Estimates, from a fitted model

# ML-estimated total thermal conductivity [W/(m K)]; ML-estimated modulus of compression [GPa]; ML-estimated heat of formation [eV per atom]; ML-estimated Debye temperature [K]
LiPdCl3 1.74, 20.7, -1.2, 200
RbLaTi2O6 2.10, 122, -3.3, 480
MgCdSi2As4 4.64, 71, -0.29, 300
Cu₃SnP₇ 3.26, 79, -0.16, 390
Nd2Ge2O7 2.21, 133, -2.9, 430
Ba5Al2As6 0.98, 39.4, -1.1, 220
Ti₂As₃Cl₁₇ 0.83, 8.6, -1.2, 160
PrBO3 2.66, 120, -3.4, 460
BaAg₂SiTe₄ 0.52, 32.2, -0.63, 150
HfAgSn 13.0, 102, -0.31, 250
Nb₀.₇I₀.₃NO₀.₈₉ 3.82, 52, -1.4, 300
Zn₀.₉₄Be₀.₀₆Se 6.9, 67, -0.9, 280
EuCuSi 9.5, 66, -0.55, 270
RbP₃CdO₉ 1.67, 44.3, -2.4, 370
CoAl3 9.1, 121, -0.40, 550
TiNi₄F₁₂ 2.63, 74, -2.6, 460